Predictions of a model fitted to DFT for materials that may not exist (not first-principles results)

Calculations on Fe2Si [Pnma] with ML-DFT-r2SCAN yield an average linear thermal expansivity at T = 300 K of 11.2 ppm/K.

Calculations on tetragonal cerium vanadate [I4<sub>1</sub>/amd, #141] with ML-r2SCAN+U yield a shear modulus of elasticity of 37.9 GPa.